Values estimated by a neural network for possibly hypothetical materials

## NiFe2(AsO4)2 [No. 2], at 300 kelvin
ML-r²SCAN+U results
κL (isotopically pure): 6.1 W m-1 K-1

## KAcSeS [No. 44], at 300 kelvin
ML-r²SCAN+rVV10 results
κL (isotopically pure): 3.19 W m-1 K-1

## Mg2Ni3O8 [No. 166]
ML-DFT-r2SCAN results
isotopically pure average lattice thermal conductivity at 300 K (r2SCAN, BTE): 34 W m-1 K-1

## CsMoTcO7 [No. 36], at 300 kelvin
ML-r²SCAN+U results
κL (isotopically pure): 0.78 W m-1 K-1

## ZrGeTe4 [No. 36]
ML-r²SCAN+rVV10 results
isotopically pure average lattice thermal conductivity at 300 K (r2SCAN, BTE): 3.6 W m-1 K-1

## Sr3Lu3YSi2O14 [No. 150], at 300 kelvin
ML-DFT-r2SCAN results
κL (isotopically pure): 1.33 W m-1 K-1

## KNaAl2H8 [R-3m], at 300 K
ML-DFT-r2SCAN results
κL (isotopically pure): 2.12 W m-1 K-1

## SnF4 [No. 139], at 300 kelvin
ML-DFT-r2SCAN results
κL (isotopically pure): 5.7 W m-1 K-1

## Rb3Li3In2F12 [No. 230], at 300 kelvin
ML-DFT-r2SCAN results
κL (isotopically pure): 1.23 W m-1 K-1

## Th7Te6As6 [No. 174], at 300 kelvin
ML-DFT-r2SCAN results
κL (isotopically pure): 2.00 W m-1 K-1

## K3NaNp2S6 [No. 12], temperature: 300
ML-r²SCAN+rVV10 results
isotopically pure average lattice thermal conductivity at 300 K (r2SCAN, BTE): 2.72 W m-1 K-1

## MgAlPO [No. 29], temperature: 300
ML-DFT-r2SCAN results
isotopically pure average lattice thermal conductivity at 300 K (r2SCAN, BTE): 22.2 W m-1 K-1

## Cs3CoO3 [No. 63], at 300 kelvin
ML-r²SCAN+U results
κL (isotopically pure): 0.84 W m-1 K-1

## RbLu(UO4)2 [P2/c], at 300 K
ML-DFT-r2SCAN results
κL (isotopically pure): 2.41 W m-1 K-1

## Sr4MnCl10 [No. 12], at 300 kelvin
ML-r²SCAN+U results
κL (isotopically pure): 1.05 W m-1 K-1

## GdScCl6 [Imma], at 300 K
ML-r²SCAN+rVV10 results
κL (isotopically pure): 0.95 W m-1 K-1